# ML estimates

## Y6GaP3Se2 (space group C2/m)
ML-r2SCAN meta-GGA results
volume-specific absorption cross-section σ_abs/V of a small sphere in H₂O (400–700 nm): 14.6 μm²/μm³

## Cu-Sc-Al compound Cu4Sc5Al2 (space group C2/m)
ML-r2SCAN meta-GGA results
volume-specific absorption cross-section σ_abs/V of a small sphere in H₂O (400–700 nm): 21.0 μm²/μm³